Estimated by a model fitted to DFT

## ScGe (010) on AgScO2 (0001)
estimated r2SCAN+rVV10 results
remark: this method failed a lab check: work of separation
ideal work of separation (W_sep): 1.69 J/m²

## Rh (001) bonded to Si-ended La2SiO5 (010) (X1 oxyorthosilicate structure)
estimated r2SCAN+rVV10 results
remark: this method failed a lab check: a work of adhesion's change between two substrates
separation work: 1.18 J/m²

## AgMg (110) bonded to HfSi (210) (FeB structure)
estimated r2SCAN+rVV10 results
remark: this method has passed no lab check, and failed one on pairs that react
separation work: 2.14 J/m²

## C2/c SnNb2O6(100) on Fm-3m K2Se(111)
estimated r2SCAN+rVV10 results
ideal work of separation (W_sep): 0.81 J/m²

## TaO2 (100) on PdCu3 (110)
estimated r2SCAN+rVV10 results
ideal work of separation (W_sep): 1.01 J/m²

## NdMg2 (111) on SrMg2Sb2 (0001)
estimated r2SCAN+rVV10 results
remark: this method failed a lab check: work of separation
ideal work of separation (W_sep): 1.23 J/m²

## Hf2Si (101) on HfIr3 (110)
estimated r2SCAN+rVV10 results
ideal work of separation (W_sep): 5.62 J/m²

## Ba2ZnAs2 (010) on BaSe (100)
estimated r2SCAN+rVV10 results
ideal work of separation (W_sep): 0.82 J/m²

## CuAu (101) bonded to B-ended MgB2 (10−14) (aluminium diboride structure)
estimated r2SCAN+rVV10 results
remark: this method has passed no lab check, and failed one on pairs that react
separation work: 2.15 J/m²

## Zr (0001) on ThRh3 (100)
estimated r2SCAN+rVV10 results
ideal work of separation (W_sep): 5.96 J/m²

## P63/mmc Ti(0001) on P-3m1 Pr2O3(0001)
estimated r2SCAN+rVV10 results
remark: this method failed a lab check: work of separation
ideal work of separation (W_sep): 2.37 J/m²

## P4/mmm TiAlN2(001) [rock salt (100)] on P42/mnm TaO2(100)
estimated r2SCAN+rVV10 results
ideal work of separation (W_sep): 2.19 J/m²

## CuAl (001) on Pt2Te3 (0001)
estimated r2SCAN+rVV10 results
ideal work of separation (W_sep): 1.13 J/m²

## Pm-3m ScPd3(100) on R-3m NaTmS2(10-14)
estimated r2SCAN+rVV10 results
remark: this method failed a lab check: work of separation
ideal work of separation (W_sep): 1.8 J/m²

## Ti3AlC (100) on cubic CdSe (100)
estimated r2SCAN+rVV10 results
remark: this method failed a lab check: work of separation
ideal work of separation (W_sep): 2.27 J/m²

## CuAl2 (110) on Ba3As2O8 (0001)
estimated r2SCAN+rVV10 results
remark: this method failed a lab check: work of separation
ideal work of separation (W_sep): 0.78 J/m²